Calculated results with some random noise added

{"formula": "diamond cubic Si", "sg": "Fd-3m", "case": "As on Si's site next to a vacancy of Si", "xc": "approximate HSE06 hybrid DFT", "E_CBM - E(1−/0) [eV]": 0.42}